monoclinic AlSnZn4 in C2/m
functional: ML-r²SCAN
imaginary dielectric function ε2 (interband only) at 1.5 eV: 42.3

tetragonal Au2Bi4La7Pt2Te4 in P4/nmm
functional: ML-r²SCAN+rVV10
imaginary dielectric function ε2 (interband only) at 1.5 eV: 10.2

monoclinic PdPtSr5 in P21/m
functional: ML-r²SCAN
imaginary dielectric function ε2 (interband only) at 1.5 eV: 15.9

tetragonal LaMgNiRhSi in P4/nmm
functional: ML-r²SCAN
imaginary dielectric function ε2 (interband only) at 1.5 eV: 21.3

monoclinic Au2Ca3Ta4 in C2/m
functional: ML-r²SCAN
imaginary dielectric function ε2 (interband only) at 1.5 eV: 22.2

tetragonal FeHg4NbSe10Zn in P4/mmm
functional: ML-r²SCAN+rVV10
imaginary dielectric function ε2 (interband only) at 1.5 eV: 6.7

orthorhombic Hf3Pd2Pt2 in Cmmm
functional: ML-r²SCAN
imaginary dielectric function ε2 (interband only) at 1.5 eV: 19.9

hexagonal Ge8Ni24S7 in P-6m2
functional: ML-r²SCAN+rVV10
imaginary dielectric function ε2 (interband only) at 1.5 eV: 26.3

monoclinic CuNi5Pt3W3 in P2
functional: ML-r²SCAN
imaginary dielectric function ε2 (interband only) at 1.5 eV: 39.6

orthorhombic Ag5S6Ti in Cmmm
functional: ML-r²SCAN
imaginary dielectric function ε2 (interband only) at 1.5 eV: 7.2

VFe3SnRu in P-3m1
functional: ML-r²SCAN
imaginary dielectric function ε2 (interband only) at 1.5 eV: 31.3

MgMn3V9Sn2Ge6 in P4/mmm
functional: ML-r²SCAN
imaginary dielectric function ε2 (interband only) at 1.5 eV: 26.0

orthorhombic Ca2In2Mg in Immm
functional: ML-r²SCAN
imaginary dielectric function ε2 (interband only) at 1.5 eV: 23.6

Pt9Ag17Sb in R3m
functional: ML-r²SCAN
imaginary dielectric function ε2 (interband only) at 1.5 eV: 21.6

tetragonal Ag2Mg2NiPtSc2 in P-4m2
functional: ML-r²SCAN
imaginary dielectric function ε2 (interband only) at 1.5 eV: 8.8

ScZr3Ti2 in P-62m
functional: ML-r²SCAN
imaginary dielectric function ε2 (interband only) at 1.5 eV: 32.7